Predictions of a model fitted to DFT for known or invented materials (not calculations)

At the ML-HSE level, the (110) surface of Cu6VWSe8 (space group F-43m) (from the bulk band edges) shows an E_vac − E_VBM of 5.08 eV.

At the ML-r2SCAN+rVV10 level, a (112)-oriented AcCaCeSbO6 surface (space group P-1, triclinic) shows an E_vac − E_VBM of 4.80 eV.

At the ML-r2SCAN+rVV10 with HSE06 band edges level, the RhF3 (01-12)/GdNbO4 (110) heterojunction (remark: 4f levels left out) shows a hole barrier from RhF3 into GdNbO4 of -0.36 eV.

According to ML-r²SCAN, a (10-11)-oriented AgScSe2 surface (space group R-3m, rhombohedral) (from the bulk band edges) has an E_vac − E_VBM of 5.50 eV.

At the ML-r²SCAN level, a Ti3Zr/a-SiO2 stack (remark: a learned potential made the glass) shows an ideal work of separation with unrelaxed surfaces of 3.45 J m-2.

According to ML-r²SCAN, NaSnBiIrPd7 (space group P3m1, trigonal) has a rigidity modulus of 38.8 GPa.

According to ML-HSE, O_i in C16H13ClINO (space group P-1, triclinic) (remark: further charges may be stable) has a donor level (+1/0) above E_v of 0.30 eV.

According to ML-r²SCAN, TiGaMo4 (space group C2/m, monoclinic) has a predicted electronic band gap of 0.00 eV.

According to ML-r2SCAN+rVV10, ZnInAlTe4 (space group R3m, rhombohedral) has a formation energy of -0.45 eV/atom.

At the ML-r2SCAN with HSE06's shift level, a-TiMgYZrOx (Ti:Mg:Y:Zr = 28:26:24:22) (remark: a learned potential made the glass; this method failed a lab check) shows a predicted E_g (Tauc) of 4.53 eV.

At the ML-HSE level, GdO(OH) (space group P21/m, monoclinic) (remark: without LO-TO splitting) shows a highest-frequency Γ mode without LO–TO splitting of 3775 cm-1.

At the ML-r2SCAN with HSE06 band edges level, Ge_P in Ag2P3 (space group C2/m, monoclinic) (in the growth regime where the defect forms most readily) (remark: further charges may be stable) shows a formation energy with the Fermi level at midgap of 0.57 eV.

At the ML-r2SCAN+rVV10 level, Ca3PN (100)/SnTe (100), lattice match 3 (remark: this method failed a lab check) shows a separation work of 1.10 J m-2.

At the ML-r²SCAN level, amorphous Al63La24Hf13 oxide (remark: a learned potential made the glass) shows a zero-frequency dielectric constant of 14.0.

According to ML-r2SCAN+rVV10 with HSE06 band edges, a film of CuAu (101) on CaTiO3 (100) has a Φ_Bn of 0.39 eV.

At the ML-r²SCAN level, Gd3Al2RhO9 (space group P-1, triclinic) shows a m_e* of 3.6 m_e.

According to ML-HSE06+D3, P8Se3S9 (space group P-1) has a predicted electronic band gap of 2.49 eV.

At the ML-r²SCAN level, In3(B12H12)Br (space group R-3m) shows a m_e* of 0.72 m_e.

At the ML-r2SCAN+rVV10 level, P42/mnm CrO2(110) on P63/mmc TiSe(10-10) (remark: this method failed a lab check) shows a separation work of 2.71 J m-2.

At the ML-r2SCAN+rVV10 level, Si (100)/Ca4Al6O13 (100) (remark: this method failed a lab check) shows a separation work of 1.20 J m-2.

At the ML-r2SCAN+rVV10 level, Sm2Te4NO (space group P-1, triclinic) shows a formation energy of -1.46 eV/atom.

According to ML-r2SCAN+U+rVV10, the (001) surface of CrO3 (space group P21/c) has an E_vac − E_VBM of 8.83 eV.

At the ML-HSE level, V_P in Li3PO4 (space group I-42m, tetragonal) (remark: further charges may be stable) shows an acceptor level (0/-1) above E_v of 3.70 eV.

According to ML-r2SCAN with HSE06 band edges, Sn on Sb's site in MgTa2Ir3Sb3 (space group Cc) (remark: further charges may be stable) has an acceptor level (0/-1) above E_v of 0.03 eV.

At the ML-r2SCAN+rVV10 level, Al7Ge2P7 (space group R3m) shows a rigidity modulus of 47.8 GPa.

According to an ML model of a dielectric-dependent hybrid + spin-orbit coupling, the junction between LaInO3 and LaSc0.75Al0.25O3 (substrate: SrHf0.75Ti0.25O3(001)) (remark: this method failed a lab check) has a hole barrier from LaInO3 into LaAl0.25Sc0.75O3 of 0.19 eV.

According to ML-r2SCAN+rVV10, CaF2 (110)/MgAl2O4 (110) (remark: this method failed a lab check) has a separation work of 1.27 J m-2.

According to ML-r²SCAN, a (105)-oriented Hf2Mg5Rh2W6 surface (space group Immm, orthorhombic) has a workfunction of 4.00 eV.

According to ML-revTPSS, LaCo5 (space group P6/mmm) has a formation energy of 0.02 eV/atom.

At the ML-r2SCAN+rVV10 level, Ca4NiGa3 (space group P63/mmc, hexagonal) shows a predicted electronic band gap of 0.00 eV.

At the ML-HSE06, on the structure from r2SCAN+U level, Al10Fe5O16 (space group Pbcm, orthorhombic) shows a high-frequency relative permittivity of 4.01.

According to ML-GGA-PBEsol, a (310)-oriented RhSn2Ni2 surface (space group C2/m, monoclinic) has a surface energy γ of 1.46 J m-2.